* I4_1/amd YSi2(001)/Fd-3m Si(100) interface: ML-r2SCAN+rVV10 (remark: this method failed a lab check) work of separation W_sep 2.13 J/m^2
* WSe2 (P6_3/mmc), Tm replacing W: ML-r2SCAN+rVV10 with HSE06 band edges (remark: further charges may be stable; 4f levels left out) (−/0) defect level above the top of the valence band 0.32 eV
* Pm-3m RbMnF3(100) on Pnma Sb2S3(100): ML-r2SCAN+rVV10 with HSE06 band edges hole barrier from RbMnF3 into Sb2S3 -0.56 eV
* Zr3Ni on an a-ZrO2 substrate: ML-r²SCAN (remark: a learned potential made the glass; this method failed a lab check) effective work function 3.69 eV
* a-Sm0.7Mg0.3O1.16N0.13–Si interface: ML-r2SCAN with hybrid band edges (remark: a learned potential made the glass; this method failed a lab check; 4f levels left out) electron barrier from Si into Sm0.7Mg0.3O1.16N0.13 1.37 eV
* GdBi17Sb6Se36 (Pm): ML-r2SCAN+rVV10 K0 29.5 GPa
* SrNi2SnSb (100) (P2_1/m): ML-RPBE ΔE_ads(CO) at the RPBE level -1.61 eV
* amorphous C9H31Si60 (density 2.216 g/cm³): ML-r2SCAN+rVV10 (remark: a learned potential made the glass) energy of formation from the elements 0.19 eV/atom